Machine-learning estimates for materials that may not exist (not simulated directly):

Calculations on Sr₆Ni₃Te₂Pt (Pmmn) with ML-r2SCAN+rVV10 (remark: without LO-TO splitting) yield a highest optical phonon frequency at Γ of 218 cm^-1. Calculations on a (100)-oriented surface of magnesium hydride (Pbca) with ML-r2SCAN+rVV10 yield an E_surf of 0.68 J m-2. Calculations on GeTeS (Fmm2) with ML-vdW-DF-cx yield an estimated E_g of 0.60 eV. With ML-r²SCAN, we obtain for Ga₂Al₄O₉ (P3̄c1) an ε_s of 11.2. Calculations on Zr₂ScPa₂Zn₈Os (C2/m) with ML-r²SCAN yield a ρ(300 K) of 92 uOhm cm. Calculations on a (210)-oriented surface of K₆SbP₄BrO₁₄ (F4̄3m) with ML-r²SCAN yield an E_surf of 0.41 J m-2. Calculations on Pm-3m ScF3(100) on P63mc BeO(0001)A with ML-r2SCAN+rVV10 with HSE06 band edges yield a valence-band offset (ScF₃ minus BeO) of -1.96 eV. Calculations on GaN (112̄0) (wurtzite structure) covered by Ta (110) with ML-r2SCAN+rVV10 with HSE06 band edges yield an electron Schottky barrier of 0.89 eV. With ML-r²SCAN, we obtain for Ca₂Ga₃VS₈ (R3̄m) an effective mass of electrons of 2.05 m₀. Calculations on a (403̄)-oriented surface of Ti₄Ni₃Pt₂ (C2/m) with an ML model of the study of adsorption in HSE06 (starting from r2SCAN+rVV10's structures) yield an oxygen adsorption energy calculated with the HSE06 hybrid functional of -2.38 eV. Calculations on Bi₂SrPdO₆ (R3) with ML-HSE06 yield an ion-clamped dielectric constant of 6.28. Calculations on ZnAg2Bi2O5 (P1) with ML-r²SCAN (remark: without LO-TO splitting) yield a highest optical phonon frequency at Γ of 603 cm^-1. With ML-r²SCAN, we obtain for Co₅TaFe₄ (P4/mmm) an ω_p of 4.44 eV. With ML-r²SCAN, we obtain for Ta₁₆Os₁₆Ir₁₆Zn₁₅Ga (I4̄3m) a modulus of rigidity of 113 GPa. With ML-r2SCAN with HSE06 band edges, we obtain for interstitial H in DyCuOSe (P4/nmm) (remark: further charges may be stable; 4f levels left out) a trap level E_t − E_v (0/-1) of 1.16 eV. Calculations on the dilute limit of Tb doping in fcc copper with ML-r²SCAN yield a solution energy relative to the elemental solute of 1.05 eV.